Task: estimate the ML-r2SCAN+rVV10 result for an Au(111) coating on Ca-terminated orthorhombic perovskite-structured CaZrO3(010) (remark: this method failed a lab check).
Answer: work of separation 0.86 J/m²

Q: What does ML-r2SCAN give for Cu4P2Se16Sr4Zr3 (space group Cmm2)?
A: The electronic permittivity by r2SCAN is 7.64.

Q: What does ML-r2SCAN+rVV10 give for AgBaO2SY (space group Cmcm) (temp. 300 K)?
A: The isotopically pure lattice thermal conductivity is 2.96 W/(m K).

Q: What does ML-r2SCAN give for Ag3Au6Ba6Ge11Pd4 (space group P-4m2)?
A: The bulk modulus is 74 GPa.

Q: What does ML-r2SCAN on a learned potential's paths give for Zn migration by the vacancy mechanism in ZnMoO4 (space group P-1) (charge: 2, path: the easiest)?
A: The migration barrier is 1.05 eV.

Q: What does ML-r2SCAN give for a LaCo5/Ga2AsSb(110) Schottky junction?
A: The interface energy is -0.09 J/m².

Task: estimate the ML-r2SCAN result for a N3ScTi2(10-10) slab (space group P6_3/mmc).
Answer: surface energy 1.84 J/m2

Q: What does ML-HSE06 give for a CuInSe3Zr(210) slab (space group P2_1/m) (from the bulk band edges)?
A: The ionization potential is 5.02 eV.

Task: estimate the ML-r2SCAN result for Fe2O9Pt2Si2 (space group Pna2_1).
Answer: electron effective mass 15.5 m_e

Q: What does ML-r2SCAN give for the (111) surface of Hf2IrAl3 (space group Ama2)?
A: The work function is 4.04 eV.

Task: estimate the ML-r2SCAN+rVV10 result for melt-quenched amorphous Ti0.61P0.39O1.262N0.622 (remark: a learned potential made the glass).
Answer: density 3.50 g/cm³

Q: What does ML-r2SCAN give for Ga2MoPd (space group Pmmm)?
A: The formation energy is -0.28 eV/atom.

Task: estimate the ML-r2SCAN result for melt-quenched amorphous Sc0.85Ge0.15O0.585N0.66 (remark: a learned potential made the glass).
Answer: static dielectric constant 22.4

Q: What does ML-HSE06 with spin–orbit coupling give for the interface of GaAsSb (Sb fraction 0.625) with GaAsP (P fraction 0.75), strained to In0.25Al0.75As0.25P0.75 (001) (remark: this method failed a lab check)?
A: The hole barrier from the first layer into the second is 1.05 eV.

Task: estimate the ML-r2SCAN result for Cl2Cs2F2Mg (space group P2/m).
Answer: estimated band gap 5.93 eV

Task: estimate the ML-r2SCAN+rVV10 result for RbS3Si (space group C2/m) (temperature: 300).
Answer: mean lattice thermal conductivity with one isotope of each element at 300 K by the Boltzmann equation in r2SCAN 1.18 W/(m K)